Neural-network predictions for possibly hypothetical materials

| formula | symmetry | method | volume-normalized absorption cross section of a small nanosphere in water (700–1350 nm) [μm²/μm³] |
|---|---|---|---|
| LaMn₃Sn₂ | P6/mmm, no. 191 | ML-r²SCAN | 6.1 |
| La₅Ru₂Co | I4/mcm, no. 140 | ML-r²SCAN | 3.5 |